At the ML-r2SCAN+rVV10 on a learned potential's paths level, In vacancy migration in cubic GaIn₃Sb₄ (P-43m) (ion charge: 3, path: the easiest) shows a barrier height for migration of 1.5 eV.
At the ML-r2SCAN+rVV10 level, ZnS(110) [F-43m]/BiI₃(01-12) [R-3], fit 3 (remark: this method failed a lab check) shows a W_sep of 0.3 J/m^2.